Estimated by a model fitted to DFT

cubic HfRu(110) on top of cubic SrSe(100); ML-predicted r2SCAN+rVV10 (remark: this method failed a lab check: work of separation); work of interfacial separation 1.11 J m-2
hexagonal Ta$_{4}$AlC$_{3}$(0001) on top of hexagonal Tm(10$\bar{1}$1); ML-predicted r2SCAN+rVV10; work of interfacial separation 3.45 J m-2
C15 ScNi$_{2}$(111) on top of bcc Ta(111); ML-predicted r2SCAN+rVV10; work of interfacial separation 5.53 J m-2
Cmcm Pd3S(001) on Pm-3m K3AuO(110); ML-predicted r2SCAN+rVV10 (remark: this method failed a lab check: work of separation); work of interfacial separation 1.49 J m-2
trigonal Ta$_{2}$C(10$\bar{1}$0) on top of tetragonal YPO$_{4}$(110); ML-predicted r2SCAN+rVV10 (remark: this method failed a lab check: work of separation); work of interfacial separation 1.94 J m-2
tetragonal CoGa$_{3}$(111) on top of bcc Li(111); ML-predicted r2SCAN+rVV10; work of interfacial separation 1.99 J m-2
C40 NbGe$_{2}$(0001) on top of cubic SrTl(111); ML-predicted r2SCAN+rVV10; work of interfacial separation 1.77 J m-2
trigonal SiO$_{2}$(01$\bar{1}$1) on top of orthorhombic KAuO$_{2}$(001); ML-predicted r2SCAN+rVV10; work of interfacial separation 0.79 J m-2
Im-3m K(100) on Pm-3n Nb3Ge(100); ML-predicted r2SCAN+rVV10; work of interfacial separation 1.09 J m-2
R-3m Bi2Te3(0001) on F-43m GaSb(111)A; ML-predicted r2SCAN+rVV10; work of interfacial separation 0.42 J m-2
monoclinic TaAs$_{2}$(10$\bar{1}$) on top of cubic V$_{3}$Ge(111); ML-predicted r2SCAN+rVV10; work of interfacial separation 3.18 J m-2
orthorhombic CaTi$_{2}$O$_{4}$(010) on top of cubic ScN(100); ML-predicted r2SCAN+rVV10 (remark: this method failed a lab check: work of separation); work of interfacial separation 1.99 J m-2
P4/nmm BiOCl(001) on Pnma CaZrO3(001); ML-predicted r2SCAN+rVV10; work of interfacial separation 0.47 J m-2
orthorhombic YGe(010) on top of TaN(10$\bar{1}$1) (P$\bar{6}$2m); ML-predicted r2SCAN+rVV10; work of interfacial separation 2.58 J m-2
Ru(0001)/Mo$_{2}$C(101); ML-predicted r2SCAN+rVV10 (remark: this method has passed no lab check, and failed one on pairs that react); work of separation (WoS) 4.56 J m-2
tetragonal ScVO$_{4}$(110) on top of orthorhombic SrSi$_{6}$N$_{8}$(100); ML-predicted r2SCAN+rVV10; work of interfacial separation 2.16 J m-2